# Predictions of a model fitted to DFT

## zinc blende magnesium sulphide, O-on-S substitution (O(S))
ML-DD-RSH-CAM results
remark: further charges may be stable
acceptor ionization energy (0/−): 5.42 eV

## AlAs1−xSbx (x = 0.0625)/In0.3125Al0.6875As0.8125P0.1875 heterostructure, (110) orientation, at the in-plane lattice constant of InP
ML-HSE06 + spin-orbit coupling results
remark: this method failed a lab check
Ec(In0.3125Al0.6875As0.8125P0.1875) - Ec(AlAs0.9375Sb0.0625): -0.02 eV

## RbSb2 (C2/m, no. 12), As-on-Sb substitution (As(Sb)), in the growth that favours it most
ML-r²SCAN+rVV10 with HSE06 band edges results
remark: further charges may be stable
formation energy for EF in the middle of the band gap: -0.03 eV

## K2Ca2(CO3)3 (Amm2, no. 38)
ML-r²SCAN+rVV10 results
shear modulus G: 30.6 GPa

## PbBe3Al2O7 (P63mc, no. 186)
ML-r²SCAN results
optical dielectric constant calculated with r2SCAN: 3.81

## LiMn2RhPt2 (P4/mmm), (112) surface
ML-r²SCAN results
vacuum work function: 4.31 eV

## BaCa7Ti14Nb2 (P63/mmc, no. 194)
ML-r²SCAN results
electrical resistivity at 300 K: 135 micro-ohm cm

## Ti2SnO6 (Pbcn, no. 60), Sn_Ti–Ti_Sn double antisite, charge: 0
ML-r²SCAN+rVV10 results
site-exchange energy for two neighboring atoms: 0.04 eV

## Mn2FeVO6 (P1, no. 1)
ML-r²SCAN+U results
electron band mass: 3.8 mₑ

## Ba3YIn4 (P21/m, no. 11)
ML-r²SCAN results
shear modulus G: 14.9 GPa

## Hf2(CN2)F6 (P42/mcm, no. 132), O-on-F substitution (O(F))
ML-HSE06 results
remark: further charges may be stable
acceptor ionization energy (0/−): 1.19 eV

## Ag2MgGeO4 (I-4), Mn on Ag's site
ML-r²SCAN with HSE06 band edges results
remark: further charges may be stable
ε(+/0) − Ev: 2.00 eV

## R-3m RbLuO2(10-14) on C2/m MgV2O6(001)
ML-r²SCAN+rVV10 with HSE06 band edges results
Ev(RbLuO2) - Ev(MgV2O6): 1.05 eV

## MgB2 (I4122), B and Mg on each other's sites, charge: 0
ML-r²SCAN+rVV10 results
site-exchange energy for two neighboring atoms: 4.86 eV

## SrMg4Ge2 (P42/mnm, no. 136)
ML-r²SCAN results
average linear thermal expansion coefficient at room temperature: 17.7 ppm/K

## Rh2Cu3Fe4 (C2/m, no. 12)
ML-r²SCAN results
formation energy from the elements: -0.03 eV atom⁻¹